Estimated by a model fitted to DFT

Within estimated HSE06, a substitutional Ru dopant next to a vanadium interstitial defect in elemental silicon (remark: shallow levels aren't counted) is found to have a transition level above valence band (+1/0) of 0.77 eV.

Ag substituting for In next to Si substituting for In (Ag_In–Si_In) in indium(III) phosphide was studied in ML-predicted HSE06 (remark: shallow levels aren't counted), where its transition level above valence band (0/-1) equals 0.35 eV.

Nb substituting for Hf next to Ti substituting for Hf (Nb_Hf–Ti_Hf) in baddeleyite-type hafnium dioxide was studied in ML-HSE06 (remark: shallow levels aren't counted), where its transition level above valence band (+1/0) equals 3.48 eV.

Within estimated HSE06, Re on Si's site next to Zn on Zr's site in ZrSiO4 (space group I41/amd) (remark: shallow levels aren't counted) is found to have a transition level above valence band (+1/0) of 2.98 eV.